Formula	Theory	Remark	Energy of formation ΔEf [eV per atom]
amorphous tellurium lead oxide (Te0.57Pb0.43O1.57)	ML-r2SCAN+rVV10	a learned potential made the glass	-1.18